compound	space group	case	method	remark	result
Si5As2	C2/m	As vacancy, in the growth that favours it most	ML-r²SCAN with HSE06 band edges	further charges may be stable	formation energy ΔEf with the Fermi level at the center of the bandgap 2.82 eV
Sc2Pd4Al3Bi	P-4m2, no. 115	-	ML-r²SCAN	-	predicted band gap 0.00 eV
LaAl2Ge2	P-3m1, no. 164	(10-12) slab	ML-r²SCAN	-	surface energy per unit area 0.74 J m⁻²
amorphous lanthanum silicon oxynitride (La0.54Si0.46O1.459N0.18)	-	-	ML-r²SCAN	a learned potential made the glass	predicted Eg (with band tails) 3.76 eV
amorphous Fe79Hf21 oxide	-	-	ML-r²SCAN+rVV10	a learned potential made the glass	formation energy -2.49 eV atom⁻¹
amorphous SiO2/HfO2 with a mixed-oxide dipole layer (75% Ag, 25% Nb)	-	-	ML-r²SCAN	a learned potential made the glass; this method failed a lab check; the HfO2 is largely crystalline	ΔVT -0.860 V
RbGeRh2	I-42m, no. 121	-	ML-r²SCAN+rVV10	-	predicted band gap 0.00 eV
CoPd2Cu	Cmmm, no. 65	-	ML-r²SCAN	-	formation energy from the elements -0.02 eV atom⁻¹
R-3m AgScO2(01-12) on P63mc CdS(10-10)	-	-	ML-r²SCAN+rVV10 with HSE06 band edges	-	valence band discontinuity ΔEv (positive if higher in AgScO2) -0.19 eV
Ba0.5Sr0.5Hf0.25Ge0.75O3/La0.5Y0.5Al0.25Lu0.75O3 on Ba0.5Pb0.5Hf0.5Ti0.5O3(001)	-	-	an ML model of a dielectric-dependent hybrid with spin–orbit coupling	this method failed a lab check	conduction band discontinuity ΔEc (positive if higher in La0.5Y0.5Al0.25Lu0.75O3) 3.24 eV
Cu2MoTe3	C2/m	(20-1) surface	an ML model of the study of adsorption in HSE06 (starting from r²SCAN+rVV10's structures)	-	HSE06 adsorption energy of S 0.47 eV
amorphous Ag4Se96	-	-	ML-r²SCAN+rVV10	a learned potential made the glass	formation energy 0.11 eV atom⁻¹
a-Ti0.9Al0.1Ox	-	-	ML-r²SCAN+rVV10	a learned potential made the glass	formation energy -3.28 eV atom⁻¹
InGaN2 (100) [wurtzite (11-20)]/Zn2V2O7 (110)	-	-	ML-r²SCAN+rVV10	this method failed a lab check	ideal work of separation (W_sep) 1.58 J m⁻²
Na4MgTi2SnP18	P-1, no. 2	(101) slab	an ML model of the study of adsorption in HSE06 (starting from r²SCAN's structures)	-	HSE06 adsorption energy of S -0.66 eV
amorphous Ge0.6Ta0.4O2.2 on 4H-SiC	-	-	ML-r²SCAN with hybrid band edges	a learned potential made the glass; this method failed a lab check	conduction band offset (Ge0.6Ta0.4O2.2 relative to 4H-SiC) 0.65 eV